Neural-network predictions for materials that may not exist (not calculations)

We ran ML-r²SCAN on a (001) slab of Hf3Ba4O10 [I4/mmm] (from the bulk band edges) and found that its E_vac − E_VBM is 4.00 eV.

When the (10-17) surface of K3Bi3SnS8 [R-3m] (from the bulk band edges) is calculated with ML-HSE, the E_vac − E_VBM is 5.27 eV.

We ran ML-HSE on a (001) slab of NiIn2TiMg2O8 [Pmm2] (from the bulk band edges) and found that its E_vac − E_VBM is 6.87 eV.

We ran ML-HSE on the (001) surface of Ba3BiAlO6 [P21/c] (from the bulk band edges) and found that its E_vac − E_VBM is 4.17 eV.

When a (100) slab of SnTiO4 [Cmmm] (from the bulk band edges) is calculated with ML-HSE, the E_vac − E_VBM is 8.73 eV.

When the (01-12) surface of SrGeF6 [R-3] (from the bulk band edges) is calculated with ML-HSE, the E_vac − E_VBM is 11.16 eV.

We ran ML-r2SCAN+U on the (10-10) surface of Cs14Fe2O9 [P-3] (from the bulk band edges) and found that its E_vac − E_VBM is 1.72 eV.

When a (121) slab of BiTl3F6 [P42/m] (from the bulk band edges) is calculated with ML-HSE, the E_vac − E_VBM is 6.39 eV.

When a (10-1) slab of CaKPS4 [P21/m] (from the bulk band edges) is calculated with ML-r2SCAN+rVV10, the E_vac − E_VBM is 4.89 eV.

We ran ML-HSE on a (011) slab of Zn3(HPaO4)(SeO3)2·H2O [P-1] (from the bulk band edges) and found that its E_vac − E_VBM is 7.87 eV.

We ran ML-r2SCAN+U on a (010) slab of PdFeMgLaO6 [P1] (from the bulk band edges) and found that its E_vac − E_VBM is 6.02 eV.

When a (110) slab of Ti2SiGeTe8 [Cmc21] (from the bulk band edges) is calculated with ML-HSE, the E_vac − E_VBM is 5.03 eV.